Values estimated by a neural network for known or invented materials (not simulated directly):

Task: estimate the ML-r²SCAN result for Ba2Ca6YCu18 (P1, no. 1).
Answer: average elastic wave velocity vm 2.19 km/s

Task: estimate the ML-r²SCAN result for PtAuSn2 (Cmcm, no. 63).
Answer: average elastic wave velocity vm 1.74 km/s

Task: estimate the ML-r²SCAN result for Mg3Sc12V (P4/mmm, no. 123).
Answer: average elastic wave velocity vm 3.59 km/s

Task: estimate the ML-r2SCAN+rVV10 result for BaSrSb2 (P-62m).
Answer: average elastic wave velocity vm 2.12 km/s

Q: What does ML-r2SCAN+rVV10 give for NaAgSe2 (C2/m, no. 12)?
A: The average elastic wave velocity vm is 1.79 km/s.

Q: What does ML-r²SCAN give for Ca5Ta3O (I4/mcm, no. 140)?
A: The average elastic wave velocity vm is 2.61 km/s.

Q: What does ML-r²SCAN give for K4OF2 (C2/m, no. 12)?
A: The average elastic wave velocity vm is 2.60 km/s.

Task: estimate the ML-r2SCAN+rVV10 result for V2TeO3 (Pm).
Answer: average elastic wave velocity vm 2.71 km/s

Task: estimate the ML-r²SCAN result for NdRh3Si2 (Imma, no. 74).
Answer: average elastic wave velocity vm 3.74 km/s

Q: What does ML-r²SCAN give for Pd4PtAl (Cmmm)?
A: The average elastic wave velocity vm is 2.42 km/s.

Q: What does ML-r²SCAN give for Mg12PtZn3 (P4/mmm, no. 123)?
A: The average elastic wave velocity vm is 2.89 km/s.

Q: What does ML-r²SCAN give for La2YIn4Sb2 (P312)?
A: The average elastic wave velocity vm is 2.21 km/s.